Machine-learning estimates, not calculations

| compound | functional | remark | work of separation [J/m²] |
|---|---|---|---|
| Pnma GeS(100) on F-43m ZnSe(110) | ML-r²SCAN+rVV10 | - | 0.29 |
| cubic HgPo(100)/cubic CsF(100) | ML-r²SCAN+rVV10 | this method failed a lab check: work of separation | 0.34 |